About these data: all values are estimated by a machine-learned model of the named method and are neither calculated nor measured. Some random noise has been added.

Evaluating the Eb (energy cost of separating the pair) for neutral defects for Re on Si's site next to interstitial Zr in diamond cubic Si (Fd-3m) with ML-HSE06 gives about 2.0 eV.
Entry for a S–Li defect pair (S_Si–Li_i) in zinc-blende Si0.5Ge0.5 (an ordered alloy): ML-HSE06 complex binding energy (neutral defects, positive = bound) = 0.9 eV.
Property: binding energy for neutral pair from neutral constituents (positive if bound); system: H_i-Si_Ge in Ge; ML-HSE06 value: 0.1 eV.
Method: ML-HSE06; property: interstitial-to-cluster binding energy; structure: the defect in diamond-cubic Ge (Fd-3m) made by adding an extra platinum atom between lattice sites to a vacancy whose nearest neighbours include one In (remark: all defects neutral); value: 3.3 eV.
For a Ru–F defect pair (Ru_i–F_i) in zinc blende SiGe (alloy in an ordered configuration), we find the ML-HSE06 binding energy (positive if they attract) (between neutral defects) to be about 1.1 eV.
Based on ML-HSE06, the overall binding energy for a vacant site bordered by two Te and one Sb in substitutional positions in diamond cubic Si (Fd-3m) (remark: all defects neutral) is estimated at 7.23 eV.
The entry for Ge containing one titanium atom in an interstitial position attached to a dopant-vacancy complex of composition Al4V (remark: all defects neutral) records the ML-HSE06 stepwise interstitial binding energy as 2.5 eV.
ML-HSE06 | the B2V cluster in Ge (remark: all defects neutral) | total vacancy-dopant binding energy | 0.1 eV
The ML-HSE06 result for the binding energy (positive if they attract) (between neutral defects) of a complex of nitrogen at a substitutional site and antimony at a substitutional site in diamond-cubic Ge is about 0.9 eV.
If ML-HSE06 is used for the GePV cluster in diamond cubic Si (Fd-3m) (remark: all defects neutral), the resulting total vacancy-dopant binding energy is 2.58 eV.
The ML-HSE06 number for the pair binding energy (neutral defects, energy cost of separating the pair) of a defect pair of Sn at a substitutional site and Y at a substitutional site in α-Ge is about 0.6 eV.
With ML-HSE06, the attachment energy (one extra neutral interstitial joining a neutral cluster, positive if bound) for the complex formed when a single iron interstitial joins a vacancy decorated with four As on adjacent substitutional sites in diamond-cubic Ge (Fd-3m) is 2.4 eV.
The table lists the ML-HSE06 incremental interstitial binding energy for one zinc atom in an interstitial position attached to a monovacancy with two Se substituted in its first shell in diamond cubic Si (remark: all defects neutral) as 4.0 eV.
For diamond cubic Si (Fd-3m) containing an interstitial nickel atom attached to the Ge4V complex, ML-HSE06 gives the incremental binding energy (separate cluster and interstitial minus the combined complex, all neutral) as 3.4 eV.
ML-HSE06 predicts the interstitial binding energy (relative to the existing neutral cluster and a distant neutral interstitial, positive if bound) for an extra nitrogen atom between lattice sites added to a vacancy with one Zn on neighbouring lattice sites in diamond cubic silicon to be 4.22 eV.
The ML-HSE06 binding energy of the complex (energy released on pairing) for neutral defects for a nearest-neighbor Cd$_{Ge}$–Hf$_{i}$ pair in diamond-cubic Ge (Fd$\bar{3}$m, cubic) is 2.02 eV.
Question: For a H substitutional adjacent to a Na interstitial defect in silicon, what is the binding energy of the complex (neutral pair from neutral constituents, > 0 is attractive) in ML-HSE06? Answer: about 2.76 eV.
